- Pm-3m TmTl(111) on Pnnm InS(010): ML-r²SCAN+rVV10 (remark: this method failed a lab check) work of separation 2.31 J/m²
- film of Nb(110) on orthorhombic BiVO$_4$(010): ML-r²SCAN+rVV10 (remark: this method failed a lab check) work of separation 2.61 J/m²
- P-6m2 MoP(10-11) on P4/nmm AgLaOS(001): ML-r²SCAN+rVV10 (remark: this method failed a lab check) work of separation 1.94 J/m²
- P42/mnm IrO2(101) on I-42m Cu2CdSnS4(001): ML-r²SCAN+rVV10 (remark: this method failed a lab check) work of separation 0.94 J/m²